Estimates, from a fitted model

Columns: ML-estimated E_g [eV]; ML-estimated room-temperature thermal conductivity [W/(m K)]; ML-estimated Debye temperature θ_D [K]
Sr2CoAg2(SO)2 | 1.81 1.51 248
SnBaKSe3F | 2.49 0.71 174
PtS0.88Se0.12 | 0.97 9.7 234
Be0.04Zn0.96O | 3.36 19.3 436
Ba2Bi2Se5 | 0.88 0.68 188
EuBe2P2 | 0.97 8.9 441
CsNbAgS3 | 1.66 0.55 176
BaPtAs2O8 | 2.49 2.81 298
Pt0.32Cu0.68O | 1.22 6.2 296
AsMg3O4 | 4.51 4.88 585
KGa5Cd4S12 | 2.94 1.67 244
Dy0.75Er0.25AgTe2 | 1.13 0.64 180
Ge2Sb1.2In0.8Te4Se | 0.64 0.498 181
Cd0.75Mg0.25F2 | 7.16 2.60 349
Gd3ONSe2 | 2.35 2.11 258
MoCdSr2O6 | 2.71 2.12 378
CaAlCuTe3 [Cmcm] | 1.46 1.14 195
Zn2Sm2Ba6Se11 | 2.31 0.62 210
LiZn2GaO3.92N0.08 | 3.91 10.2 463
Gd1.6La0.4CuSe4O12 | 3.14 1.79 300
Ce3Nb0.4Sb0.6O7 | 2.96 1.54 401
Rh0.92Ir0.08I3 | 1.10 1.17 135
CuGaS1.81Se0.19 | 2.32 3.58 340
GaP0.97As0.03 | 2.22 45.4 440